In0.625Ga0.375As/In0.75Ga0.25P on Al0.375Ga0.625Sb(001)
functional: ML-HSE06 + SOC
remark: this method failed a lab check
electron barrier from the first layer into the second: 0.45 eV

Ca4SnBi4 (space group P212121)
functional: ML-r2SCAN and HSE06
electronic permittivity: 14.2

Li2S(111) (Fm-3m)/InSe(0001) (P63/mmc) interface, lattice match 2
functional: ML-r2SCAN+rVV10 with HSE06 band edges
valence offset (film less substrate): 0.38 eV

crystalline NiW/SiO2 interface
functional: ML-r²SCAN
remark: a learned potential made the glass; this method failed a lab check
effective work function: 4.36 eV